Machine-learning estimates, not calculations

Calculations on Fm-3m Co2FeSi(110) on P-6m2 WC(10-10) with ML-r²SCAN+rVV10 yield an ideal work of separation of 4.23 J/m^2.
Calculations on P-31c Ti6O(10-10) on P-3m1 Nd2O2Se(0001) with ML-r²SCAN+rVV10 (remark: this method failed a lab check: work of separation) yield an ideal work of separation of 2.37 J/m^2.
With ML-r²SCAN+rVV10, we obtain for MgCl2(0001)/ZnO2H2(010) an ideal work of separation of 0.22 J/m^2.
With ML-r²SCAN+rVV10, we obtain for Fd-3m HfMo2(111) on P42/mnm CrO2(101) an ideal work of separation of 4.4 J/m^2.
With ML-r²SCAN+rVV10, we obtain for P2/c ScNbO4(010) on Pbca HfO2(010) an ideal work of separation of 2.95 J/m^2.
With ML-r²SCAN+rVV10, we obtain for I-4 Ti3Ge(110) on Pm-3m YbIn(100) an ideal work of separation of 2.37 J/m^2.
With ML-r²SCAN+rVV10, we obtain for Cu(100)/AlInN2(100) [wurtzite (11-20)] (remark: this method failed a lab check: work of separation) an ideal work of separation of 2.03 J/m^2.
Calculations on ZrSiSe(001)/β-W(111) with ML-r²SCAN+rVV10 yield an ideal work of separation of 2.01 J/m^2.
With ML-r²SCAN+rVV10, we obtain for AlTi4N3(0001)/CsGeI3(11-20) (remark: this method failed a lab check: work of separation) an ideal work of separation of 1.92 J/m^2.
Calculations on CrB4(001)/V3S(101) with ML-r²SCAN+rVV10 yield an ideal work of separation of 4.46 J/m^2.
Calculations on RuO2(110)/RbTbS2(10-14) with ML-r²SCAN+rVV10 (remark: this method failed a lab check: work of separation) yield an ideal work of separation of 1.06 J/m^2.
Calculations on YSe(100)/NbRh3(100) with ML-r²SCAN+rVV10 yield an ideal work of separation of 2.92 J/m^2.
With ML-r²SCAN+rVV10, we obtain for TaN(10-10) [P-6m2]/AuSn4(010) an ideal work of separation of 0.9 J/m^2.
Calculations on Be(0001) on an IrO2(110) substrate with ML-r²SCAN+rVV10 (remark: this method has passed no lab check, and failed one on pairs that react) yield an ideal work of separation of 3.62 J/m^2.
Calculations on Cmcm ZrSi(010) on P63/mmc Ru(10-11) with ML-r²SCAN+rVV10 yield an ideal work of separation of 5.02 J/m^2.
Calculations on Po(100)/NaF(100) with ML-r²SCAN+rVV10 (remark: this method failed a lab check: work of separation) yield an ideal work of separation of 0.22 J/m^2.
Calculations on Pm-3n Nb3Sn(110) on Fd-3m YRh2(110) with ML-r²SCAN+rVV10 yield an ideal work of separation of 5.76 J/m^2.
Calculations on GdVO4(100)/Ba2ZnAs2(010) with ML-r²SCAN+rVV10 yield an ideal work of separation of 0.83 J/m^2.
With ML-r²SCAN+rVV10, we obtain for CuPd(110) on a CaWO4(112) substrate (remark: this method failed a lab check: a work of adhesion's change between two substrates) an ideal work of separation of 0.79 J/m^2.
With ML-r²SCAN+rVV10, we obtain for Pm-3m PrB6(111) on R-3c IrF3(0001) (remark: this method failed a lab check: work of separation) an ideal work of separation of 2.92 J/m^2.
With ML-r²SCAN+rVV10, we obtain for KI(110)/AlGaAs2(112) [zincblende (110)] an ideal work of separation of 0.3 J/m^2.
Calculations on R-3m CuRhO2(10-11) on P63/mmc CuScO2(10-10) with ML-r²SCAN+rVV10 yield an ideal work of separation of 2.06 J/m^2.
With ML-r²SCAN+rVV10, we obtain for LaGa2(0001)/CaUO4(01-12) (remark: this method failed a lab check: work of separation) an ideal work of separation of 2.56 J/m^2.
With ML-r²SCAN+rVV10, we obtain for Ta5Si3(211)/Ni(100) an ideal work of separation of 4.77 J/m^2.